Surrogate-model predictions

{"formula": "Pt(100) on a KTaO₃(100) substrate", "xc": "estimated r2SCAN+rVV10", "remark": "this method failed a lab check: work of separation", "interface separation energy [J/m2]": 0.6}
{"formula": "Na(110) on a LaPb₃(100) substrate", "xc": "estimated r2SCAN+rVV10", "interface separation energy [J/m2]": 1}
{"formula": "Pnma IrGe(001) on P63/mmc NiAs(10-10)", "xc": "estimated r2SCAN+rVV10", "interface separation energy [J/m2]": 1.7}
{"formula": "CdP₂(100) on a 4H SiC(112̄0) substrate", "xc": "estimated r2SCAN+rVV10", "interface separation energy [J/m2]": 1.2}
{"formula": "Pd₃Sn(100) on a CuAu(110) substrate", "xc": "estimated r2SCAN+rVV10", "interface separation energy [J/m2]": 3.2}
{"formula": "Ti₂AlN(0001) on a Hf₃Te₂(001) substrate", "xc": "estimated r2SCAN+rVV10", "interface separation energy [J/m2]": 2.1}
{"formula": "PdTe₂(0001) on a ZnSe(111)B substrate", "xc": "estimated r2SCAN+rVV10", "remark": "this method failed a lab check: work of separation", "interface separation energy [J/m2]": 0.5}
{"formula": "Cmcm YGe(010) on Fm-3m Pt(110)", "xc": "estimated r2SCAN+rVV10", "interface separation energy [J/m2]": 4.6}
{"formula": "ScGe(001) on a Li(100) substrate", "xc": "estimated r2SCAN+rVV10", "interface separation energy [J/m2]": 1.5}
{"formula": "ScF₃(110) on a TiS₃(101̄) substrate", "xc": "estimated r2SCAN+rVV10", "interface separation energy [J/m2]": 0.4}
{"formula": "tetragonal HfO₂(100) on a CuInTe₂(110) substrate", "xc": "estimated r2SCAN+rVV10", "interface separation energy [J/m2]": 0.6}
{"formula": "Mo₃B₂(100) on a PdTe(101̄1) substrate", "xc": "estimated r2SCAN+rVV10", "interface separation energy [J/m2]": 2.9}
{"formula": "V₃Sn(111) on a CaSO₄(100) substrate", "xc": "estimated r2SCAN+rVV10", "remark": "this method failed a lab check: work of separation", "interface separation energy [J/m2]": 1}
{"formula": "LaMg(100) on a Rb₂PtCl₆(110) substrate", "xc": "estimated r2SCAN+rVV10", "remark": "this method failed a lab check: work of separation", "interface separation energy [J/m2]": 2.9}
{"formula": "I4/mcm Ni2B(110) on Fd-3m Bi2Ru2O7(111)", "xc": "estimated r2SCAN+rVV10", "interface separation energy [J/m2]": 2.6}
{"formula": "Pm-3m NiAl(110) on Pm-3n V3Sb(110)", "xc": "estimated r2SCAN+rVV10", "interface separation energy [J/m2]": 4.4}
{"formula": "I4/mcm Mo2B(101) on R-3 YI3(0001)", "xc": "estimated r2SCAN+rVV10", "remark": "this method failed a lab check: work of separation", "interface separation energy [J/m2]": 0.6}
{"formula": "IrO₂(110) on an YPO₄(110) substrate", "xc": "estimated r2SCAN+rVV10", "remark": "this method failed a lab check: work of separation", "interface separation energy [J/m2]": 1.2}
{"formula": "film of Co(0001) on O-ended PdCoO₂(0001)", "xc": "estimated r2SCAN+rVV10", "remark": "this method has passed no lab check, and failed one on pairs that react", "work of interfacial separation per unit area [J/m2]": 3.4}
{"formula": "Nd(0001) on a LiTl(110) substrate", "xc": "estimated r2SCAN+rVV10", "interface separation energy [J/m2]": 1.6}
{"formula": "LaCu₂(101̄1) on a WC(101̄1) substrate", "xc": "estimated r2SCAN+rVV10", "interface separation energy [J/m2]": 3.1}
{"formula": "P-3m1 PtTe2(0001) on P61 In2Se3(10-10)", "xc": "estimated r2SCAN+rVV10", "remark": "this method failed a lab check: work of separation", "interface separation energy [J/m2]": 0.3}
{"formula": "Cs(100) on a BaMoO₃(100) substrate", "xc": "estimated r2SCAN+rVV10", "interface separation energy [J/m2]": 0.9}
{"formula": "Fe₄N(110) on a Cr₃C(010) substrate", "xc": "estimated r2SCAN+rVV10", "interface separation energy [J/m2]": 6.1}
{"formula": "Pd₃B(001) on a TiH₂(101) substrate", "xc": "estimated r2SCAN+rVV10", "interface separation energy [J/m2]": 2.5}
{"formula": "NiGe(001) on a Nb₃Te(100) substrate", "xc": "estimated r2SCAN+rVV10", "interface separation energy [J/m2]": 3.4}
{"formula": "HoHg(110) on a TaNi₂(112) substrate", "xc": "estimated r2SCAN+rVV10", "interface separation energy [J/m2]": 3.1}
{"formula": "Mo₅Ge₃(101) on a GaSb(110) substrate", "xc": "estimated r2SCAN+rVV10", "remark": "this method failed a lab check: work of separation", "interface separation energy [J/m2]": 1.9}
{"formula": "film of Sr(001) on ZnGa₂O₄(001)", "xc": "estimated r2SCAN+rVV10", "remark": "this method failed a lab check: a work of adhesion's change between two substrates", "work of interfacial separation per unit area [J/m2]": 1.7}
{"formula": "Cmcm CrB(010) on P3121 Te(10-10)", "xc": "estimated r2SCAN+rVV10", "remark": "this method failed a lab check: work of separation", "interface separation energy [J/m2]": 2.8}
{"formula": "Im-3m W(110) on I4/mcm Mo5Si3(101)", "xc": "estimated r2SCAN+rVV10", "interface separation energy [J/m2]": 4.9}
{"formula": "Ti₃Se₄(101̄0) on an AuZn(100) substrate", "xc": "estimated r2SCAN+rVV10", "interface separation energy [J/m2]": 1.4}